# Approximate values from a learned model for real and hypothetical materials (not first-principles results)

With ML-r2SCAN, quasi-harmonic to first order, we obtain for tetragonal CuSn₂O₃ (space group I4/mmm) a direction-averaged linear expansion coefficient αL(300 K) computed with the r2SCAN functional of 16.4 10⁻⁶/K.
Calculations on Nd2MgZrO6 (space group P21/c) with ML-r2SCAN, quasi-harmonic to first order yield a direction-averaged linear expansion coefficient αL(300 K) computed with the r2SCAN functional of 8.6 10⁻⁶/K.
With ML-r2SCAN, quasi-harmonic to first order, we obtain for NaAg5In (space group I-4m2) a direction-averaged linear expansion coefficient αL(300 K) computed with the r2SCAN functional of 23.2 10⁻⁶/K.
Calculations on orthorhombic ZrCr₆Ge₆ (space group Amm2) with ML-r2SCAN yield an average linear thermal expansion coefficient at 300 K of 13.8 10⁻⁶/K.
With ML-r2SCAN+rVV10, quasi-harmonic to first order, we obtain for cubic MgPo (space group F4̄3m) a direction-averaged linear expansion coefficient αL(300 K) computed with the r2SCAN functional of 5.6 10⁻⁶/K.
With ML-r2SCAN, quasi-harmonic to first order, we obtain for orthorhombic F₇Mg₁₀ (space group Cmce) a direction-averaged linear expansion coefficient αL(300 K) computed with the r2SCAN functional of 19.5 10⁻⁶/K.
With ML-r2SCAN, we obtain for rhombohedral K₈TaAs₇O₂₄ (space group R3) an average linear thermal expansion coefficient at 300 K of 19.0 10⁻⁶/K.
Calculations on tetragonal CuMg₃₁O₃₂ (space group P4/mmm) with ML-r2SCAN, quasi-harmonic to first order yield a direction-averaged linear expansion coefficient αL(300 K) computed with the r2SCAN functional of 9.7 10⁻⁶/K.